Estimates for ideal, clean interfaces

At the surrogate r2SCAN+rVV10 level, the tetragonal Ba2ZrO4 (001)/tetragonal Ga2Te5 (121) interface shows an interface separation energy of 0.6 J/m2.
At the surrogate r2SCAN+rVV10 level, the rhombohedral B13C2 (0001)/cubic VIr3 (111) interface shows an interface separation energy of 5.8 J/m2.
According to surrogate r2SCAN+rVV10, the cubic Al (110)/cubic CuBr (110) interface (remark: this method failed a lab check: work of separation) has an interface separation energy of 1 J/m2.
According to surrogate r2SCAN+rVV10, an In (101)/MgF2 (100) (rutile type) stack (remark: this method failed a lab check: a work of adhesion's change between two substrates) has a work of interfacial separation per unit area of 0.3 J/m2.
At the surrogate r2SCAN+rVV10 level, the orthorhombic IrSi (010)/rhombohedral MoS2 (0001) interface (remark: this method failed a lab check: work of separation) shows an interface separation energy of 1.5 J/m2.
According to surrogate r2SCAN+rVV10, the cubic MgAg (110)/rhombohedral CuCrO2 (1-102) interface (remark: this method failed a lab check: work of separation) has an interface separation energy of 1.3 J/m2.
At the surrogate r2SCAN+rVV10 level, the rhombohedral Sb (0001)/tetragonal CaWO4 (001) interface (remark: this method failed a lab check: work of separation) shows an interface separation energy of 0.3 J/m2.
At the surrogate r2SCAN+rVV10 level, a Cu3Au (111)/BaWO4 (001) (scheelite type) stack (remark: this method failed a lab check: a work of adhesion's change between two substrates) shows a work of interfacial separation per unit area of 0.6 J/m2.